Within ML-r²SCAN+rVV10 with HSE06 band edges, an arsenic vacancy (V_As) in ZnGeAsP [I2_12_12_1, orthorhombic] (under the most favorable growth conditions for the defect) (remark: further charges may be stable) is found to have a defect formation energy E^f for a mid-gap Fermi level of 1.51 eV.
Within ML-r2SCAN, the La–Sn antisite pair in LaSn [Cmcm, orthorhombic] (charge: 0) is found to have an energy cost of swapping two nearby atoms of 3.38 eV.
The (0001) surface of MgSiSe3 [P-31m] was studied in ML-r²SCAN+rVV10, where its E_vac − E_VBM equals 6.34 eV.
C6H10Cl2N2O [P-1, triclinic] was studied in ML-r2SCAN, where its electronic part of the relative permittivity (ε_el) equals 2.80.
SrTiO3(100) with a MgAl2O4(110) overlayer was studied in ML-r²SCAN+rVV10 with HSE06 band edges, where its ΔE_v (film relative to the substrate) equals -0.78 eV.
Cs2BaV2O7 [R-3m, rhombohedral] was studied in ML-r²SCAN+U, where its valence-band hole effective mass equals 5.4 m_e.
Within ML-r2SCAN, BaMgNi2SnP [Cmc21] is found to have a plasma frequency ω_p of 3.26 eV.
Within ML-r²SCAN+rVV10 with HSE06 band edges, Li2Se(111) with a Ho2O2Se(01-11) overlayer (remark: 4f levels left out) is found to have a ΔE_v (film relative to the substrate) of 0.21 eV.
Within ML-r²SCAN+rVV10, a-SiO2–MgO–B2O3 (58.3 mol% SiO2, 37.5 mol% MgO, 4.2 mol% B2O3) (remark: a learned potential made the glass) is found to have a ΔE_form of -2.94 eV per atom.
Within ML-r2SCAN, FeP4 [C2/c, monoclinic] is found to have a valence-band hole effective mass of 1.04 m_e.
hexagonal MoTe2(0001) with a SiO2(110) (I-42d) overlayer was studied in ML-r²SCAN+rVV10 with HSE06 band edges, where its ΔE_v (film relative to the substrate) equals -4.17 eV.
ScPd3(100) deposited on Cu3TaS4(100) was studied in ML-r²SCAN+rVV10 with HSE06 band edges (remark: this method failed a lab check), where its barrier height Φ_Bn equals 0.99 eV.
Within ML-r²SCAN+rVV10, the RbF(100)/SrTiN2(001) interface (remark: this method failed a lab check) is found to have a work of separation W_sep of 0.62 J m-2.
Within ML-r²SCAN+U, SrCr6O11 [P2_1/m, monoclinic] is found to have a bulk elastic modulus of 190 GPa.
amorphous Ge27Se47Te26 was studied in ML-r²SCAN+rVV10 (remark: a learned potential made the glass), where its E-modulus equals 16.3 GPa.
the SrN2O6(110)/hexagonal BN(0001) interface was studied in ML-r²SCAN+rVV10 (remark: this method failed a lab check), where its work of separation W_sep equals 0.21 J m-2.